# Estimates from a network trained on simulations (not calculations)

We ran ML-r2SCAN+D3 on Se-Te-Si glass (38 at.% Te and 13 at.% Si, balance Se) (remark: a learned potential made the glass) and found that its predicted gap without tail states is 1.27 eV.

We ran ML-DFT-HSE06 on Si30.4Ta4.9O47.9N16.8 glass (remark: a learned potential made the glass) and found that its predicted gap with tail states is 3.50 eV.

When amorphous As29Sb23Se48 is calculated with ML-r2SCAN+D3 (remark: a learned potential made the glass), the predicted gap without tail states is 1.45 eV.

We ran ML-DFT-HSE06 on amorphous As21Si21Te58 (remark: a learned potential made the glass) and found that its predicted gap without tail states is 1.60 eV.

We ran ML-r2SCAN+D3 on amorphous Ge45Si8S47 (remark: a learned potential made the glass) and found that its predicted gap without tail states is 1.61 eV.

We ran ML-DFT-HSE06 on amorphous Al39Si39Sc22 oxide (remark: a learned potential made the glass) and found that its predicted gap with tail states is 5.57 eV.

We ran ML-DFT-HSE06 on S-Ge-Sb glass (31 at.% Ge and 20 at.% Sb, balance S) (remark: a learned potential made the glass) and found that its predicted gap without tail states is 1.92 eV.

We ran ML-DFT-r2SCAN on amorphous Si73Mg27 oxynitride with 10% N (remark: a learned potential made the glass) and found that its predicted gap with tail states is 3.82 eV.

When Se-Si-Sb glass (22 at.% Si and 5 at.% Sb, balance Se) is calculated with ML-DFT-HSE06 (remark: a learned potential made the glass), the predicted gap without tail states is 2.53 eV.

When amorphous As43Te57 is calculated with ML-DFT-HSE06 (remark: a learned potential made the glass), the predicted gap without tail states is 1.31 eV.

We ran ML-DFT-HSE06 on Se-Si glass (27 at.% Si, balance Se) (remark: a learned potential made the glass) and found that its predicted gap without tail states is 2.83 eV.

When Se-Si glass (23 at.% Si, balance Se) is calculated with ML-DFT-HSE06 (remark: a learned potential made the glass), the predicted gap without tail states is 2.68 eV.

We ran ML-r2SCAN+D3 on amorphous As12Se55S33 (remark: a learned potential made the glass) and found that its predicted gap without tail states is 1.81 eV.

We ran ML-DFT-HSE06 on amorphous As57Si19S24 (remark: a learned potential made the glass) and found that its predicted gap without tail states is 2.05 eV.

When Se-Si-Te glass (23 at.% Si and 11 at.% Te, balance Se) is calculated with ML-r2SCAN+D3 (remark: a learned potential made the glass), the predicted gap without tail states is 1.81 eV.

When Se-Sb-Ge-Ga glass (20 at.% Sb, 16 at.% Ge and 11 at.% Ga, balance Se) is calculated with ML-DFT-HSE06 (remark: a learned potential made the glass), the predicted gap without tail states is 1.86 eV.

We ran ML-DFT-HSE06 on As-S-Sb-Si-Se glass (27 at.% S, 21 at.% Sb, 14 at.% Si and 9 at.% Se, balance As) (remark: a learned potential made the glass) and found that its predicted gap without tail states is 1.94 eV.

When silicon scandium oxide glass (Si0.6Sc0.4O1.8) is calculated with ML-DFT-HSE06 (remark: a learned potential made the glass), the predicted gap with tail states is 5.60 eV.

When Si33.6La2.5O49.8N14.1 glass is calculated with ML-DFT-r2SCAN (remark: a learned potential made the glass), the predicted gap with tail states is 3.52 eV.

When Al-Ti-O glass (cation ratio Al:Ti = 93:7) is calculated with ML-DFT-r2SCAN (remark: a learned potential made the glass), the predicted gap with tail states is 3.22 eV.

When S-Ge-Si glass (29 at.% Ge and 28 at.% Si, balance S) is calculated with ML-r2SCAN+D3 (remark: a learned potential made the glass), the predicted gap without tail states is 1.70 eV.

When aluminum strontium germanium oxide glass (Al0.51Sr0.35Ge0.14O1.395) is calculated with ML-DFT-HSE06 (remark: a learned potential made the glass), the predicted gap with tail states is 4.84 eV.

We ran ML-DFT-HSE06 on Ta19.1Si11.3Y4.9O38.8N25.9 glass (remark: a learned potential made the glass) and found that its predicted gap with tail states is 3.36 eV.

We ran ML-DFT-r2SCAN on amorphous Al73Sb18La9 oxide (remark: a learned potential made the glass) and found that its predicted gap with tail states is 3.49 eV.